Values estimated by a neural network for real and hypothetical materials

Formula, Space group, Method, Remark, Result
CsCaHg₆PO₆, P1̄, ML-r²SCAN and r²SCAN+rVV10, -, static dielectric constant κ 9.6
dipotassium hexafluoronickelate (022̄1) surface, R3̄m, ML-r2SCAN, -, specific surface energy 0.26 J m-2
Ta in Au at 800 K, -, ML-r2SCAN, -, ΔG_seg (bulk → GB) -0.15 eV
Fm-3m LaSb(100) on Pbca HfO2(010), -, ML-r²SCAN+rVV10 with HSE06 band edges, this method failed a lab check, n-type Schottky barrier height 1.45 eV